Rough figures, taken from calculations and perturbed at random.

Entry for an aluminum–indium defect pair (Al_Zn–In_Zn) in zinc-blende ZnSe (F-43m): approximate HSE06 binding energy for neutral pair from neutral constituents (energy released on pairing) = 0.96 eV.
For a magnesium–nitrogen defect pair (Mg_Al–N_O) in alpha-Al2O3, approximate HSE06 gives the (+1/0) CTL above the VBM as 1.8 eV.
The value we adopt for the approximate HSE06 binding energy for neutral pair from neutral constituents (energy released on pairing) of a phosphorus–hydrogen defect pair (P_Ge–H_i) in diamond-cubic Ge (Fd-3m) is 1.28 eV.
For a carbon–oxygen defect pair (C_Al–O_i) in alpha-Al2O3 (R-3c) (remark: the host may rearrange around C_Al–O_i(+3); the host may rearrange around O_i(+2)), approximate HSE06 gives the binding energy for E_F at the VBM (energy released on pairing) as 1.27 eV.
Entry for Sb substituting for Si in plane 2 (site 1, 4 Si neighbors) at the a-Pt0.50Si0.50/Si interface, sample 4: approximate r²SCAN (VASP, relaxed) segregation energy relative to the bulk = -0.9 eV.
Using approximate r2SCAN, we find that the average segregation energy per defect for a Σ9(221) grain boundary in Cu with S for its tight atom is about -0.66 eV.
The (-1/-3) CTL above the VBM that approximate PBE0 assigns to a carbon–hydrogen defect pair (C_O–H_i) in ordered Hf0.5Zr0.5O2 (Pc, ordered mixed crystal) is 4.73 eV.
Evaluating the segregation energy from bulk In0.5Al0.5P for N replacing P at the interface between In0.5Al0.5P and the In0.5Ga0.5P(001) substrate (1.55×10¹⁴ cm⁻²) with approximate HSE06 gives -0.01 eV.
Property: metastable (-2/-3) CTL below the CBM; system: a silicon–vacancy defect pair (Si_Hf–V_Hf) in baddeleyite-type HfO2 (remark: Si_Hf–v_Hf can rearrange into a lower defect); approximate HSE06 value: about 4.41 eV.
Our approximate r2SCAN estimate of the E(P site, bulk InP) − E(main interface site) for Te in place of As or P at the interface of In0.5Al0.5As on InP(001) (1.43×10¹⁴ per cm²) is about -0.04 eV.
Entry for the In0.5Al0.5As0.625P0.375/In0.875Ga0.125As0.3125P0.6875 heterojunction, pseudomorphic on InP(110): approximate HSE06 + spin-orbit coupling valence band step from In0.875Ga0.125As0.3125P0.6875 to In0.5Al0.5As0.625P0.375 = about -0.3 eV.
The migration energy along [0 0 1] for C_i migration in TiO2 (P42/mnm, rutile, charge state +4), according to approximate HSE06, is 0.8 eV.
Next is Zr_i migration in SiC (P63mc, 4H, charge state +4), where approximate HSE06 puts the migration energy barrier E_m parallel to the (0 0 1) plane at about 1.9 eV.
At the approximate r²SCAN with HSE06 band edges level, the hole Schottky barrier for a Ni contact on Si(001) is about 0.29 eV.
